MgGa₂TeS₆ [Aea2, orthorhombic] was studied in ML-r2SCAN meta-GGA, where its static dielectric constant equals 13.9.

PbRuO₃ [Pbam, orthorhombic] was studied in ML-HSE06 hybrid DFT, where its static dielectric constant equals 62.7.

YCrSeO₆ [P3̄1c, trigonal] was studied in ML-r2SCAN+U and HSE06, where its static dielectric constant equals 12.8.

EuAl₇SiO₁₄ [C2/m, monoclinic] was studied in ML-HSE06 hybrid DFT, where its static dielectric constant equals 11.0.

LiYbF₄ [P1̄, triclinic] was studied in ML-r2SCAN meta-GGA, where its static dielectric constant equals 8.4.

PbLuCuSe₃ [I4/mmm, tetragonal] was studied in ML-HSEsol, where its static dielectric constant equals 51.9.

Ba2Sr2HfZrO8 [Cm] was studied in ML-r2SCAN meta-GGA, where its static dielectric constant equals 33.0.

Within ML-r2SCAN+U, with HSE06's ε∞, C₄H₆N₆O [Cc, monoclinic] is found to have a static dielectric constant of 4.10.

CoP2Se4 [Cm] was studied in ML-r2SCAN+U and HSE06, where its static dielectric constant equals 11.4.

SrLaCrO₄ [I4mm, tetragonal] was studied in ML-r2SCAN+U and HSE06, where its static dielectric constant equals 21.5.

Within ML-r2SCAN and r2SCAN+rVV10, Sc3CHS2 [R3m] is found to have a static dielectric constant of 25.7.

In₂BeO₄ [P1̄, triclinic] was studied in ML-r2SCAN meta-GGA, where its static dielectric constant equals 11.0.

Cs₃Sb₂Cl₉ [P3̄m1, trigonal] was studied in ML-r2SCAN and r2SCAN+rVV10, where its static dielectric constant equals 10.6.

Within ML-r2SCAN meta-GGA, ScKSe2 [P-421m] is found to have a static dielectric constant of 15.0.

CoNpF6 [R-3m] was studied in ML-r2SCAN+U and HSE06, where its static dielectric constant equals 6.7.

Hf₃PoO₈ [I4̄2m, tetragonal] was studied in ML-HSE06 hybrid DFT, where its static dielectric constant equals 74.

Within ML-r2SCAN+U and HSE06, Mn₂HF₃ [P3̄m1, trigonal] is found to have a static dielectric constant of 8.9.

Within ML-r2SCAN meta-GGA, C₇H₁₄N₄OS [P1̄, triclinic] is found to have a static dielectric constant of 4.13.

Within ML-r2SCAN+rVV10 and PBEsol, SrSn5Se6 [C2/m] is found to have a static dielectric constant of 188.

Sr₄As₂O [I4/mmm, tetragonal] was studied in ML-r2SCAN meta-GGA, where its static dielectric constant equals 31.6.

Within ML-r2SCAN meta-GGA, LiBeAlS₃ [Cc, monoclinic] is found to have a static dielectric constant of 7.1.

orthorhombic perovskite KCaCl₃ was studied in ML-r2SCAN and r2SCAN+rVV10, where its static dielectric constant equals 6.7.

ThV2O7·2H2O [P-1] was studied in ML-r2SCANh, where its static dielectric constant equals 10.5.

CaZnAsF [P4/nmm, tetragonal] was studied in ML-r2SCAN meta-GGA, where its static dielectric constant equals 18.4.

RbAs₂S₄ [P1̄, triclinic] was studied in ML-r2SCAN+rVV10 and HSE06, where its static dielectric constant equals 10.0.

Within ML-r2SCANh, Ca₃Te₂SO₁₂ [P1̄, triclinic] is found to have a static dielectric constant of 10.7.

Within ML-r2SCAN and r2SCAN+rVV10, Bi₂Sb₃As₉Pb₃ [Pmc2₁, orthorhombic] is found to have a static dielectric constant of 41.4.

Within ML-DFT-LDA, BaMg₈Cd₇O₁₆ [P1̄, triclinic] is found to have a static dielectric constant of 19.0.

Within ML-r2SCAN meta-GGA, Na₂Si₂O₅ [Ccc2, orthorhombic] is found to have a static dielectric constant of 4.98.

Li2S [Cmcm] was studied in ML-HSEsol, where its static dielectric constant equals 9.1.

Within ML-r2SCAN and HSE06, Ca2Si3O8 [C2/m] is found to have a static dielectric constant of 10.4.

Fe₂WO₆ [Aea2, orthorhombic] was studied in ML-HSE06 hybrid DFT, where its static dielectric constant equals 27.0.